Compound	Symmetry	Functional	Result
rhombohedral ZrNi2IrGa4	R-3m	ML-r2SCAN	permittivity at 633 nm (ε1) 0.7
trigonal Na2IrCuH6	P-3m1	ML-HSE06	estimated least direct gap with spin-orbit coupling 2.68 eV
triclinic BaNiCoF6	P1	ML-r²SCAN+U and HSE06	total infrared intensity 1935 km/mol
monoclinic Li3GaB4O9	P21/m	ML-r2SCAN	cohesive energy 5.95 eV/atom
tetragonal IrO(TeO4)	P4/n	ML-HSE06	refractive index 2.65
triclinic Y3TaO	P1	ML-r²SCAN+rVV10	resistivity times mean free path 49.7 ×10⁻¹⁶ Ω m²
monoclinic Ba3Mg3Te6As2S5	P21	ML-r²SCAN+rVV10	estimated band gap with spin-orbit coupling 0.45 eV
triclinic RbAlZrO4	P1	ML-r²SCAN shifted to the HSE06 gap	Abbe number 47.9